Estimates from a network trained on simulations for possibly hypothetical materials (not calculations):

Calculations on an Y3Ba/a-SiO2 gate stack with ML-r2SCAN (remark: a learned potential made the glass) yield a work per unit area to separate the interface without relaxation of 3.05 J m-2.

Calculations on a crystalline NbTaN2/a-ZrO2 gate stack with ML-r2SCAN (remark: a learned potential made the glass) yield a work per unit area to separate the interface without relaxation of 2.14 J m-2.

Calculations on a Pd3Cu/a-Al2O3 gate stack with ML-r2SCAN (remark: a learned potential made the glass) yield a work per unit area to separate the interface without relaxation of 1.13 J m-2.

With ML-r2SCAN, we obtain for a crystalline HfWN2/a-ZrO2 gate stack (remark: a learned potential made the glass) a work per unit area to separate the interface without relaxation of 1.49 J m-2.

Calculations on a crystalline TaV/a-Al2O3 gate stack with ML-r2SCAN (remark: a learned potential made the glass) yield a work per unit area to separate the interface without relaxation of 3.55 J m-2.

Calculations on a crystalline Mo3TaN4/a-Al2O3 gate stack, interfacial oxygen 2 nm⁻² with ML-r2SCAN (remark: a learned potential made the glass) yield a work per unit area to separate the interface without relaxation of 2.77 J m-2.

Calculations on Sn3Hf on amorphous HfSiO4 with ML-r2SCAN (remark: a learned potential made the glass) yield a work per unit area to separate the interface without relaxation of 0.41 J m-2.

Calculations on a crystalline PtRe/a-ZrO2 gate stack with ML-r2SCAN (remark: a learned potential made the glass) yield a work per unit area to separate the interface without relaxation of 2.28 J m-2.